Every entry in this file is a machine-learned estimate of what the listed functional would return, not a calculated or measured result. Some random noise has been added.

System: a defect pair in monoclinic ZrO2 with C at a site normally held by O next to Cr at an interstitial site; functional: surrogate HSE06; pairing energy (isolated neutral defects minus neutral pair, positive if bound): 5.2 eV.
For reference, the surrogate HSE06 association energy (energy released on pairing, with all species neutral) for the 1NN complex of Ru substituting for Si with one Nb atom in place of a host Si atom in silicon is 1.9 eV.
This section concerns C at a site normally held by O in the first coordination shell of one Ru atom in an interstitial position in Sc2O3, whose neutral binding energy (referenced to the two isolated neutral defects, positive if pairing is favoured) in surrogate HSE06 is 4.6 eV.
Turning to one Cl atom in place of a host Se atom with an added N atom on top of the layer as its nearest neighbour in monolayer WSe2, the surrogate HSE06 pairing energy (isolated neutral defects minus neutral pair, positive if bound) amounts to 0.5 eV.
The surrogate r2SCAN functional places the interface segregation energy (lowest-energy interface site minus semiconductor bulk site) for one Cl atom in an interstitial position at the interface between V3Ir and Si(001) (remark: an idealized interface) at -3.8 eV.
The neutral complex binding energy that surrogate HSE06 assigns to SiGe, ordered as zinc blende (the real alloy is random) containing Co on the Ge sublattice and a single Fe interstitial as nearest neighbours is 1.87 eV.
Q: What is the surrogate r2SCAN segregation energy (final minus initial energy as the dopant leaves the semiconductor interior for the best interface site) for Ga occupying one Si site where MgIn meets Si(001) (remark: an idealized interface)? A: about -1.18 eV.
For the Ca(111)/rock salt-type TiN(110) interface after the addition of an amount of H equivalent to 0.62 ML (remark: not checked against measurements), the surrogate r2SCAN relaxed work of separation (cost per unit area of detaching the film, with the impurity on the more favourable face) is about 2.87 J/m².
The entry for TaB(111) (CrB structure) coated with CuAu(101), with 12.9 atoms of C per square nanometre at the boundary (remark: this method has passed no lab check, and failed one on pairs that react) records the surrogate r2SCAN+rVV10 relaxed interfacial work of separation as 1.5 J/m2.
Within the surrogate HSE06 approximation, the neutral-pair binding energy (positive when the pair is more stable than its separate neutral parts) for a defect pair in Si2N2O (Cmc21) with one W atom in place of a host N atom next to the Hf interstitial takes the value 4.4 eV.
In surrogate HSE06, the defect binding energy (pair and separate parts all uncharged, positive means bound) associated with a single Fe atom replacing Si next to substitutional Re on the Si site in zircon, ZrSiO4 is about 1.1 eV.
